ML-HSE06 predicts that Sb3SeBr4Cl3 (space group P3m1, #156) has a predicted E_g of 2.6 eV.
ML-r²SCAN gives the (10-1) Ba8PtAu2 surface (space group C2/m, #12) a surface energy σ of 0.3 J m-2.
ML-RPBE gives the (211) surface of La4Ag2O (space group I4/mmm) an E_ad of O using RPBE of -3.1 eV.
ML-r²SCAN gives CuPtF6 (space group Cc) a conduction-band effective mass of 11 m_e.
ML-r²SCAN+rVV10 predicts that monolayer HfSe2 on Ni(111) has a rigid work of separation of 1.1 J m-2.
ML-r²SCAN predicts that Si2GeN4 (space group P4/mbm, #127) (remark: without LO-TO splitting) has a highest Γ-point phonon frequency of 1055 cm^-1.
ML-r²SCAN+rVV10 predicts that a-Bi2O3-BaO-Y2O3 (31.9 mol% BaO and 14.3 mol% Y2O3, balance Bi2O3) (remark: a learned potential made the glass) has an energy of formation from the elements of -2.0 eV per atom.
ML-r²SCAN predicts that ScAu4Mn2Ga (space group R-3m, #166) has a bare plasma frequency ω_pl of 5.0 eV.
ML-r²SCAN predicts that the (211) DyFeB4 surface (space group Pbam, #55) has a workfunction of 4.0 eV.
ML-r²SCAN gives a crystalline Ta3ZrN4/a-Al2O3 stack (remark: a learned potential made the glass; this method failed a lab check) a WF_eff of 4.7 eV.
ML-r²SCAN gives KMg4AsP2 (space group R-3m, #166) (remark: without LO-TO splitting) a highest Γ-point phonon frequency of 352 cm^-1.
ML-HSE06 gives Tl2In3Br5 (space group C2/m, #12) a clamped-ion dielectric permittivity ε(∞) of 5.6.